Surrogate-model predictions for materials that may not exist (not first-principles results).

formula, symmetry, system, method, remark, result
BaSrAl₂F₁₀, P2₁/c, -, ML-r²SCAN, -, ε(0) 8.0
K₂LiAlH₆, R-3m, -, ML-r²SCAN, -, ε(0) 7.7
cubic Si (100) on an orthorhombic CaZrO₃ (010) substrate, -, -, ML-r2SCAN+rVV10 with HSE06 band edges, -, valence band offset of Si with respect to CaZrO₃ 3.73 eV
KLi₄NbTe₅, P-1, V_Li, ML-HSE06, further charges may be stable, (+/0) charge transition level above the VBM 0.23 eV
Tl₄PuS₄, C2/m, -, ML-r2SCAN+rVV10, -, enthalpy of formation -0.91 eV atom⁻¹
"arsenic-selenium-sulfur glass (52 at.% As, 20 at.% Se and 28 at.% S)", -, -, ML-r2SCAN with HSE06's shift, a learned potential made the glass; this method failed a lab check, estimated Eg (Tauc) 1.60 eV
K3VO4·6H2O, R3, at 300 K, ML-r²SCAN, -, κ_lat without phonon-isotope scattering 1.12 W m-1 K-1
MnZnO3, P-1, -, ML-HSE06, -, clamped-ion dielectric permittivity ε(∞) 5.63